Surrogate-model predictions

* ZnSiN<sub>2</sub>(120) grown on Ca<sub>4</sub>As<sub>2</sub>O(001): ML-estimated r2SCAN+rVV10 work of separation W<sub>sep</sub> 1.3 J/m^2
* Pd<sub>3</sub>S(110) grown on MoB<sub>2</sub>(10-11): ML-estimated r2SCAN+rVV10 work of separation W<sub>sep</sub> 3.6 J/m^2
* LaSn<sub>3</sub>(100) grown on NiGe(011): ML-estimated r2SCAN+rVV10 work of separation W<sub>sep</sub> 1.9 J/m^2
* Pm-3m HoTl(110) on R-3m Y2C(0001): ML-estimated r2SCAN+rVV10 work of separation W<sub>sep</sub> 2 J/m^2
* Sr(10-10) grown on MgV<sub>2</sub>O<sub>6</sub>(10-1): ML-estimated r2SCAN+rVV10 (remark: this method failed a lab check: work of separation) work of separation W<sub>sep</sub> 2.4 J/m^2
* TbNiSb(110) grown on rhombohedral LaAlO<sub>3</sub>(11-20): ML-estimated r2SCAN+rVV10 work of separation W<sub>sep</sub> 1.5 J/m^2
* MoSi<sub>2</sub>(110) with an Al<sub>3</sub>Sc(111) overlayer: ML-estimated r2SCAN+rVV10 (remark: this method has passed no lab check, and failed one on pairs that react) work of separation W<sub>sep</sub> 2.8 J/m^2
* RuO<sub>2</sub>(110) grown on hexagonal MoTe<sub>2</sub>(0001): ML-estimated r2SCAN+rVV10 (remark: this method failed a lab check: work of separation) work of separation W<sub>sep</sub> 0.5 J/m^2
* Cr<sub>3</sub>C<sub>2</sub>(101) grown on AgCoO<sub>2</sub>(10-10): ML-estimated r2SCAN+rVV10 (remark: this method failed a lab check: work of separation) work of separation W<sub>sep</sub> 2.8 J/m^2
* brookite-structured TiO<sub>2</sub>(110) with a Zr(0001) overlayer: ML-estimated r2SCAN+rVV10 (remark: this method failed a lab check: a work of adhesion's change between two substrates) work of separation W<sub>sep</sub> 3.1 J/m^2
* ScB<sub>12</sub>(110) grown on ZrSe<sub>3</sub>(001): ML-estimated r2SCAN+rVV10 (remark: this method failed a lab check: work of separation) work of separation W<sub>sep</sub> 1.4 J/m^2
* FePt(101) grown on Ba<sub>3</sub>SnO(110): ML-estimated r2SCAN+rVV10 work of separation W<sub>sep</sub> 1.1 J/m^2
* Ag(111) grown on PrH<sub>2</sub>(111): ML-estimated r2SCAN+rVV10 work of separation W<sub>sep</sub> 1.4 J/m^2
* R-3c Al2O3(0001) on R-3m RbYS2(0001): ML-estimated r2SCAN+rVV10 work of separation W<sub>sep</sub> 0.4 J/m^2
* RuO<sub>2</sub>(100) grown on BaSiO<sub>3</sub>(001): ML-estimated r2SCAN+rVV10 (remark: this method failed a lab check: work of separation) work of separation W<sub>sep</sub> 1 J/m^2
* MnPd(110) grown on InP(111)A: ML-estimated r2SCAN+rVV10 (remark: this method failed a lab check: work of separation) work of separation W<sub>sep</sub> 2 J/m^2
* Mo<sub>2</sub>B(001) grown on InBi(001): ML-estimated r2SCAN+rVV10 work of separation W<sub>sep</sub> 2.3 J/m^2
* BaSO<sub>4</sub>(100) with a Sn(100) overlayer: ML-estimated r2SCAN+rVV10 (remark: this method failed a lab check: a work of adhesion's change between two substrates) work of separation W<sub>sep</sub> 0.4 J/m^2
* P63/mmc Cd(0001) on R-3 Mo3Te4(10-11): ML-estimated r2SCAN+rVV10 work of separation W<sub>sep</sub> 0.7 J/m^2
* Pnma Pd3B(001) on F-43m BN(110): ML-estimated r2SCAN+rVV10 (remark: this method failed a lab check: work of separation) work of separation W<sub>sep</sub> 1.3 J/m^2
* VB<sub>2</sub>(10-11) grown on MoB<sub>2</sub>(10-14): ML-estimated r2SCAN+rVV10 work of separation W<sub>sep</sub> 3.6 J/m^2
* Ru<sub>2</sub>B<sub>3</sub>(10-12) grown on PbZrO<sub>3</sub>(011): ML-estimated r2SCAN+rVV10 (remark: this method failed a lab check: work of separation) work of separation W<sub>sep</sub> 1.8 J/m^2
* Sr(0001) grown on TmTl(110): ML-estimated r2SCAN+rVV10 work of separation W<sub>sep</sub> 1.3 J/m^2
* P63/mmc TiSe(10-10) on P-3m1 MgAl2C2(10-11): ML-estimated r2SCAN+rVV10 (remark: this method failed a lab check: work of separation) work of separation W<sub>sep</sub> 1 J/m^2
* NiSi<sub>2</sub>(111) grown on Ni<sub>3</sub>S<sub>2</sub>(01-12): ML-estimated r2SCAN+rVV10 work of separation W<sub>sep</sub> 2.8 J/m^2
* RbTbSe<sub>2</sub>(10-14) grown on RbHoSe<sub>2</sub>(10-14): ML-estimated r2SCAN+rVV10 work of separation W<sub>sep</sub> 0.9 J/m^2
* rutile-structured SiO<sub>2</sub>(100) with a Nb(110) overlayer: ML-estimated r2SCAN+rVV10 (remark: this method failed a lab check: a work of adhesion's change between two substrates) work of separation W<sub>sep</sub> 1.3 J/m^2
* NbIr<sub>3</sub>(100) grown on Ti<sub>5</sub>Al<sub>2</sub>C<sub>3</sub>(0001): ML-estimated r2SCAN+rVV10 work of separation W<sub>sep</sub> 6.4 J/m^2
* YGa<sub>2</sub>(10-11) grown on FePt(001): ML-estimated r2SCAN+rVV10 work of separation W<sub>sep</sub> 3.6 J/m^2
* P42/mnm TaO2(100) on R-3 ZnSnF6(01-12): ML-estimated r2SCAN+rVV10 (remark: this method failed a lab check: work of separation) work of separation W<sub>sep</sub> 1.3 J/m^2
* Pm-3m TlBr(110) on P21/c LaTaO4(100): ML-estimated r2SCAN+rVV10 work of separation W<sub>sep</sub> 0.9 J/m^2
* I-4 Ni3P(110) on I4/mmm Y2BiO2(101): ML-estimated r2SCAN+rVV10 work of separation W<sub>sep</sub> 1.4 J/m^2